## amorphous silicon phosphorus aluminum oxide (P/(Si+P+Al) = 0.3, Al/(Si+P+Al) = 0.15)
ML-r2SCAN with HSE06's shift results
remark: a learned potential made the glass; this method failed a lab check
predicted Tauc band gap: 7.54 eV

## amorphous Si58B37Nb5 oxide
ML-r2SCAN with HSE06's shift results
remark: a learned potential made the glass; this method failed a lab check
predicted Tauc band gap: 5.53 eV

## amorphous Ge44Sb25Se18S13
ML-r2SCAN with HSE06's shift results
remark: a learned potential made the glass; this method failed a lab check
predicted Tauc band gap: 0.43 eV

## amorphous Ge-Zn-Se-Te (22 at.% Zn, 15 at.% Se and 15 at.% Te, balance Ge)
ML-r2SCAN with HSE06's shift results
remark: a learned potential made the glass; this method failed a lab check
predicted Tauc band gap: 0.69 eV

## amorphous Se46Si23Ti22P9 oxide
ML-r2SCAN with HSE06's shift results
remark: a learned potential made the glass; this method failed a lab check
predicted Tauc band gap: 4.14 eV

## amorphous tantalum phosphorus bismuth oxide (P/(Ta+P+Bi) = 0.3, Bi/(Ta+P+Bi) = 0.29)
ML-r2SCAN with HSE06's shift results
remark: a learned potential made the glass; this method failed a lab check
predicted Tauc band gap: 4.45 eV

## amorphous Te27Ge11Ga62
ML-r2SCAN with HSE06's shift results
remark: a learned potential made the glass; this method failed a lab check
predicted Tauc band gap: 0.67 eV

## amorphous Ti37La22Ta21Sc20 oxide
ML-r2SCAN with HSE06's shift results
remark: a learned potential made the glass; this method failed a lab check
predicted Tauc band gap: 4.45 eV

## amorphous B78Hf22 oxynitride with 5% N
ML-r2SCAN with HSE06's shift results
remark: a learned potential made the glass; this method failed a lab check
predicted Tauc band gap: 5.83 eV

## amorphous SiZrCaON (28 at.% Si, 9.5 at.% Zr, 3.7 at.% Ca, 19.4 at.% O and 39.4 at.% N)
ML-r2SCAN with HSE06's shift results
remark: a learned potential made the glass; this method failed a lab check
predicted Tauc band gap: 3.60 eV

## amorphous Sb97B3 oxynitride with 17% N
ML-r2SCAN with HSE06's shift results
remark: a learned potential made the glass; this method failed a lab check
predicted Tauc band gap: 3.15 eV

## amorphous S-Sb-Ti-Ga (26 at.% Sb, 22 at.% Ti and 12 at.% Ga, balance S)
ML-r2SCAN with HSE06's shift results
remark: a learned potential made the glass; this method failed a lab check
predicted Tauc band gap: 1.29 eV

## amorphous Se-In-Ge (25 at.% In and 23 at.% Ge, balance Se)
ML-r2SCAN with HSE06's shift results
remark: a learned potential made the glass; this method failed a lab check
predicted Tauc band gap: 0.79 eV

## amorphous Co-Te-Si-As (22 at.% Te, 14 at.% Si and 6 at.% As, balance Co)
ML-r2SCAN with HSE06's shift results
remark: a learned potential made the glass; this method failed a lab check
predicted Tauc band gap: 2.30 eV

## amorphous silicon aluminum germanium oxide (Al/(Si+Al+Ge) = 0.31, Ge/(Si+Al+Ge) = 0.27)
ML-r2SCAN with HSE06's shift results
remark: a learned potential made the glass; this method failed a lab check
predicted Tauc band gap: 5.28 eV

## amorphous Al45Sb28P27 oxide
ML-r2SCAN with HSE06's shift results
remark: a learned potential made the glass; this method failed a lab check
predicted Tauc band gap: 4.39 eV

## amorphous SiLaON (31.9 at.% Si, 7.5 at.% La, 31.5 at.% O and 29.1 at.% N)
ML-r2SCAN with HSE06's shift results
remark: a learned potential made the glass; this method failed a lab check
predicted Tauc band gap: 4.80 eV

## amorphous Hf76Ba16Si8 oxide
ML-r2SCAN with HSE06's shift results
remark: a learned potential made the glass; this method failed a lab check
predicted Tauc band gap: 5.60 eV

## amorphous hafnium silicon tantalum oxide (Hf0.78Si0.16Ta0.06O2.03)
ML-r2SCAN with HSE06's shift results
remark: a learned potential made the glass; this method failed a lab check
predicted Tauc band gap: 5.34 eV

## amorphous Se-Ge-Te (22 at.% Ge and 12 at.% Te, balance Se)
ML-r2SCAN with HSE06's shift results
remark: a learned potential made the glass; this method failed a lab check
predicted Tauc band gap: 1.48 eV

## amorphous titanium silicon tungsten oxide (Si/(Ti+Si+W) = 0.4, W/(Ti+Si+W) = 0.16)
ML-r2SCAN with HSE06's shift results
remark: a learned potential made the glass; this method failed a lab check
predicted Tauc band gap: 4.30 eV

## amorphous Ni80Hf20 oxide
ML-r2SCAN with HSE06's shift results
remark: a learned potential made the glass; this method failed a lab check
predicted Tauc band gap: 4.27 eV

## amorphous Se-Ge-Te-Sb (23 at.% Ge, 18 at.% Te and 16 at.% Sb, balance Se)
ML-r2SCAN with HSE06's shift results
remark: a learned potential made the glass; this method failed a lab check
predicted Tauc band gap: 1.08 eV

## amorphous Hf51Al37W12 oxide
ML-r2SCAN with HSE06's shift results
remark: a learned potential made the glass; this method failed a lab check
predicted Tauc band gap: 4.29 eV